# Properties predicted by machine learning for known or invented materials (not calculations)

the In0.75Ga0.25As/GaAs0.625Sb0.375 interface (substrate: InP(001)) was studied in ML-HSE06 + SOC (remark: this method failed a lab check), where its electron barrier from the first layer into the second equals 0.47 eV.
Within ML-r2SCAN+rVV10, NdCu2Sn2 (C2/m) is found to have a shear modulus of 43.8 GPa.
Within ML-r²SCAN, MgCd2ZnS4(100) (I-42m) is found to have an ionization potential of 6.48 eV.
Within ML-r2SCAN+rVV10 with HSE06 band edges, a cubic CdS(110)/InTaO4(010) stack is found to have a valence offset (film less substrate) of 1.50 eV.